Estimates, from a fitted model

Table. ML-estimated thermal conductivity κ [W/(m K)].
Fe₁.₉₄Co₀.₀₆SiO₄ | 2.91
BaPd | 1.37
Eu₂Si₂O₇ | 4.99
Cu₃Ga | 126
Cd₄SCl₆ | 0.86
AgPSe₂ | 0.76
CaNiF₄ | 3.49
Ti₁.₉Cr₆Se₅.₉₅S₀.₀₅ | 1.62